Estimates for ideal, clean interfaces

| compound | method | separation work [J/m^2] |
|---|---|---|
| I-42d AgInTe2(110) on R-3m Sr2NBr(10-11) | ML-estimated r2SCAN+rVV10 | 0.79 |
| YB2 (11-20) (P6/mmm)/SrPd2 (111) (Fd-3m) | ML-estimated r2SCAN+rVV10 | 2.17 |